Crystal & Symmetry & Case & Theory & Remark & Result \\
\hline
cubic YScCdGe8Au & F-43m, cubic & - & ML-DFT-r2SCAN & - & incompressibility 75 GPa \\
hexagonal TaB2(10-11) on a hexagonal SrAs(10-10) substrate & - & - & ML-r2SCAN+rVV10 with HSE06 band edges & this method failed a lab check & n-type SBH -0.08 eV \\
amorphous HfSiO4 with a crystalline Pb3HfN4 metal gate, interfacial oxygen 2 nm⁻² & - & - & ML-DFT-r2SCAN & a learned potential made the glass; this method failed a lab check & effective work function 4.58 eV \\
amorphous Ge0.27As0.19Te0.3Se0.24 & - & - & ML-DFT-HSE06 & a learned potential made the glass & estimated bandgap energy with band tails omitted 1.56 eV \\
FeSn(PO4)2 & P21/m & at 300 K & ML-DFT-r2SCAN & - & lattice thermal conductivity κ_pure of isotopically pure material 5.7 W m⁻¹ K⁻¹ \\
tetragonal NiTiTeO6 & P42nm, tetragonal & - & ML-DFT-r2SCAN & - & modulus of elasticity in shear 97 GPa \\
triclinic AgPS4 & P-1, triclinic & (011) surface plane & ML-DFT-r2SCAN & - & ionisation energy 6.01 eV \\
tetragonal PdSn2O6 & P42/mnm, tetragonal & - & ML-DFT-r2SCAN & - & static dielectric constant ε0 12.8 \\